Ti0.63Zr0.37O2 glass by ML-r²SCAN+rVV10 (remark: a learned potential made the glass) → ΔE_form -3.44 eV per atom
Ba2CuSb4Pd2Pt [C2/m] by ML-r²SCAN → predicted Eg 0.00 eV
Sr2Be2O5 [Pbam], at 300 K by ML-r²SCAN+U → phonon thermal conductivity of the isotopically pure crystal 4.0 W/mK
FeGe7 [Fm-3m] by ML-r²SCAN → bare plasma frequency ωpl 2.98 eV
Ni5CuAl2 [I4/mmm], (001) surface by ML-BEEF-vdW, on RPBE's structures → BEEF-vdW-computed energy of adsorption for CO -1.71 eV
FeZnGa [C2/m], (010) surface by ML-r²SCAN → surface energy γ 1.30 J/m^2
Mn12ZnSn3 [P4/mmm] by ML-r²SCAN → bare plasma frequency ωpl 3.05 eV
Ca2Ni4Ge3P [P-1] by ML-r²SCAN → predicted Eg 0.00 eV
Im-3m W(110) on R-3m Ba3P2O8(0001) by ML-r²SCAN+rVV10 with HSE06 band edges (remark: this method failed a lab check) → φBn 4.15 eV
InBSe3 [P-31m], (0001) surface by ML-r²SCAN → E_vac − E_VBM 6.09 eV
SiMgOxNy glass (Si:Mg = 74:26, O:N = 86:14) by ML-r²SCAN (remark: a learned potential made the glass) → energy of formation per atom -2.61 eV per atom
Hf24FeGe15 [Imm2] by ML-r²SCAN → bare plasma frequency ωpl 2.10 eV
AgAsOS [P2_1], (001) surface, from the bulk band edges by ML-HSE → E_vac − E_VBM 5.95 eV
InSeS [C2], (101) surface by ML-r²SCAN+rVV10 → E_vac − E_VBM 5.86 eV
amorphous Ta52Hf33Zr15 oxynitride with 32% N by ML-r²SCAN with HSE06's shift (remark: a learned potential made the glass; this method failed a lab check) → predicted Tauc-plot optical bandgap 3.41 eV
SrGd2O4 [Fd-3m] by ML-r²SCAN → clamped-ion permittivity ε∞ computed with the r2SCAN functional 3.69
GaN channel with an a-ErLaO3 dielectric by ML-r²SCAN with hybrid band edges (remark: a learned potential made the glass; this method failed a lab check; 4f levels left out) → conduction band step from GaN to ErLaO3 1.57 eV
crystalline Nb3Zr on amorphous Al2O3 with 2 O/nm² between them by ML-r²SCAN (remark: a learned potential made the glass) → work of separation with slabs frozen at the interface geometry 2.70 J/m^2
cubic CaF2(110)/tetragonal CuGaSe2(110) interface, fit 3 by ML-r²SCAN+rVV10 with HSE06 band edges → valence band step from CuGaSe2 to CaF2 -5.25 eV
KV3O6(SeO3)2 [P63] by ML-r²SCAN → conduction-band effective mass 10.5 m0
P0.09Se0.45S0.46 glass by ML-r²SCAN+rVV10 (remark: a learned potential made the glass) → mass density ρm 3.03 g/cm³
In0.0625Al0.9375N/GaN heterojunction, coherently strained to (10−10)-oriented In0.125Ga0.875N by ML-HSE06 + SOC (remark: this method failed a lab check) → conduction band step from In0.0625Al0.9375N to GaN -0.83 eV
amorphous Zr69Y31 by ML-r²SCAN (remark: a learned potential made the glass) → ΔE_form 0.17 eV per atom
amorphous Si72B14Mg10Hf4 oxide by ML-r²SCAN (remark: a learned potential made the glass) → static dielectric constant 4.56